Properties predicted by machine learning for possibly hypothetical materials (not calculations).

ML-r²SCAN+rVV10 with HSE06 band edges run on Cd2AsCl2 [P21/c], interstitial H, in the growth that favours it most (remark: further charges may be stable) finished: defect formation enthalpy with the Fermi energy at midgap = 1.5 eV
ML-r²SCAN with HSE06 band edges run on BAs [F-43m], interstitial H, in the growth that favours it most (remark: further charges may be stable) finished: defect formation enthalpy with the Fermi energy at midgap = 3.1 eV
ML-r²SCAN with HSE06 band edges run on Y₃AlO₆ [Cmc2₁], Mg incorporated on the Al sublattice (Mg_Al), in the growth regime where the defect forms most readily (remark: further charges may be stable) finished: defect formation enthalpy with the Fermi energy at midgap = -0.3 eV
an ML model of the study of a defect (r²SCAN+rVV10, against HSE06's band edges) run on RbAlS3 [Cc], Ba on Rb's site (remark: further charges may be stable) finished: defect formation energy at mid-gap under the most favorable growth conditions = 0.8 eV
ML-r²SCAN+rVV10 with HSE06 band edges run on Ag₂BeSnTe₃S [Cm], Sn vacancy defect (Vac_Sn), in the growth regime where the defect forms most readily (remark: further charges may be stable) finished: defect formation enthalpy with the Fermi energy at midgap = 1.9 eV
an ML model of the study of a defect (r²SCAN, against HSE06's band edges) run on AgCu₂NbTe₄ [P4̄2m], H interstitial (Hᵢ) (remark: further charges may be stable) finished: defect formation energy at mid-gap under the most favorable growth conditions = 1.9 eV
an ML model of the study of a defect (r²SCAN, against HSE06's band edges) run on BeSiAs₂ [I4̄2d], F interstitial (Fᵢ) (remark: further charges may be stable) finished: defect formation energy at mid-gap under the most favorable growth conditions = 2.9 eV
an ML model of the study of a defect (r²SCAN+rVV10, against HSE06's band edges) run on BiInTe3 [P21/m], interstitial H (remark: further charges may be stable) finished: defect formation energy at mid-gap under the most favorable growth conditions = 1.2 eV
ML-r²SCAN with HSE06 band edges run on Os₄ZnAl₆Ge [P2], Al vacancy defect (Vac_Al), in the growth regime where the defect forms most readily (remark: further charges may be stable) finished: defect formation enthalpy with the Fermi energy at midgap = 1.5 eV
an ML model of the study of a defect (r²SCAN, against HSE06's band edges) run on polar orthorhombic zirconium oxide, As incorporated on the O sublattice (As_O) (remark: further charges may be stable) finished: defect formation energy at mid-gap under the most favorable growth conditions = 4.3 eV
ML-r²SCAN+rVV10 with HSE06 band edges run on Ag₂CdSiTeSe₃ [Cm], Nb incorporated on the Si sublattice (Nb_Si), in the growth regime where the defect forms most readily (remark: further charges may be stable) finished: defect formation enthalpy with the Fermi energy at midgap = 1.6 eV
ML-r²SCAN with HSE06 band edges run on HfSnO₄ [Cmmm], F incorporated on the O sublattice (F_O), in the growth regime where the defect forms most readily (remark: further charges may be stable) finished: defect formation enthalpy with the Fermi energy at midgap = -0.5 eV
ML-r²SCAN with HSE06 band edges run on SiSe4 [P-4], Cl on Se's site, in the growth that favours it most (remark: further charges may be stable) finished: defect formation enthalpy with the Fermi energy at midgap = 1.1 eV
ML-r²SCAN with HSE06 band edges run on Zn₂MoO₄(TeO₃) [P2₁], F incorporated on the O sublattice (F_O), in the growth regime where the defect forms most readily (remark: further charges may be stable) finished: defect formation enthalpy with the Fermi energy at midgap = 0.3 eV
ML-r²SCAN with HSE06 band edges run on PdRe₂O₈ [C222₁], Re-on-O antisite defect (Re_O), in the growth regime where the defect forms most readily (remark: further charges may be stable) finished: defect formation enthalpy with the Fermi energy at midgap = 7.2 eV
ML-r²SCAN+rVV10 with HSE06 band edges run on Ag₄CdP₁₂ [Pbcn], P vacancy defect (Vac_P), in the growth regime where the defect forms most readily (remark: further charges may be stable) finished: defect formation enthalpy with the Fermi energy at midgap = 1.6 eV
ML-r²SCAN+rVV10 with HSE06 band edges run on ZnMoTeF₆ [Cmm2], Nb incorporated on the Mo sublattice (Nb_Mo), in the growth regime where the defect forms most readily (remark: further charges may be stable) finished: defect formation enthalpy with the Fermi energy at midgap = 1.8 eV
ML-r²SCAN+rVV10 with HSE06 band edges run on Y5Ag5S4O6 [P4/mbm], interstitial In, in the growth that favours it most (remark: further charges may be stable) finished: defect formation enthalpy with the Fermi energy at midgap = 3.6 eV
ML-r²SCAN+rVV10 with HSE06 band edges run on ordered Cd₀.₈Mg₀.₂Se [R3m], Mg-on-Cd antisite defect (Mg_Cd), in the growth regime where the defect forms most readily (remark: further charges may be stable) finished: defect formation enthalpy with the Fermi energy at midgap = 0.0 eV
ML-r²SCAN+rVV10 with HSE06 band edges run on magnesium telluride [F4̄3m], Sc incorporated on the Mg sublattice (Sc_Mg), in the growth regime where the defect forms most readily (remark: further charges may be stable) finished: defect formation enthalpy with the Fermi energy at midgap = 0.6 eV
an ML model of the study of a defect (r²SCAN, against HSE06's band edges) run on FeGeSi30 [P1], interstitial S (remark: further charges may be stable) finished: defect formation energy at mid-gap under the most favorable growth conditions = 2.1 eV
ML-r²SCAN with HSE06 band edges run on BaGeSi₃O₉ [P6̄c2], K incorporated on the Ba sublattice (K_Ba), in the growth regime where the defect forms most readily (remark: further charges may be stable) finished: defect formation enthalpy with the Fermi energy at midgap = -0.1 eV
ML-r²SCAN+rVV10 with HSE06 band edges run on TlFeSe₂ [C2/m], Se-on-Fe antisite defect (Se_Fe), in the growth regime where the defect forms most readily (remark: further charges may be stable) finished: defect formation enthalpy with the Fermi energy at midgap = 1.2 eV
an ML model of the study of a defect (r²SCAN, against HSE06's band edges) run on molybdenum dinitride [P6̄m2], C incorporated on the N sublattice (C_N) (remark: further charges may be stable) finished: defect formation energy at mid-gap under the most favorable growth conditions = 0.7 eV